Machine-learning estimates, not calculations

Calculations on Cmcm ZrTe₅(021) with a P4₂/nmc Nb₄O₅(100) overlayer with estimated r2SCAN+rVV10 yield a work of separation of 1.63 J/m².
With estimated r2SCAN+rVV10, we obtain for Pnma Cr₃C₂(001) with a P4/mbm V₃B₂(201) overlayer a work of separation of 5.49 J/m².
Calculations on F-43m ZnTe(100) on P4/nmm PrSF(001) with estimated r2SCAN+rVV10 yield a work of separation of 0.39 J/m².
With estimated r2SCAN+rVV10, we obtain for Mo₂C(101) with a Zr(0001) overlayer (remark: this method has passed no lab check, and failed one on pairs that react) a work of separation of 4.65 J/m².
Calculations on C2/m AlWO₄(201̄) with a P6₃/mmc Ru₂B₃(101̄0) overlayer with estimated r2SCAN+rVV10 (remark: this method failed a lab check: work of separation) yield a work of separation of 1.97 J/m².
With estimated r2SCAN+rVV10, we obtain for Fm-3m SnTe(110) on Pnma YAlO3(001) a work of separation of 0.56 J/m².
With estimated r2SCAN+rVV10, we obtain for P4/nmm BiOF(001) with a Fm3̄m YB₁₂(100) overlayer (remark: this method failed a lab check: work of separation) a work of separation of 0.97 J/m².
With estimated r2SCAN+rVV10, we obtain for R-3m PtTe(0001) on Im-3m Mo(110) a work of separation of 2.31 J/m².
Calculations on Pnma Ca2SiO4(100) on P42/mnm GeO2(101) with estimated r2SCAN+rVV10 yield a work of separation of 0.55 J/m².
Calculations on P3̄1c Ti₃O(0001) with a P3̄m1 Ni₂In₃(101̄0) overlayer with estimated r2SCAN+rVV10 yield a work of separation of 3.84 J/m².
With estimated r2SCAN+rVV10, we obtain for Fd-3m LaMg2(111) on 4H SiC(0001)B (remark: this method failed a lab check: work of separation) a work of separation of 3.79 J/m².
With estimated r2SCAN+rVV10, we obtain for Cmcm KCuO₂(110) with a P3̄m1 TiSe₂(0001) overlayer (remark: this method failed a lab check: work of separation) a work of separation of 0.27 J/m².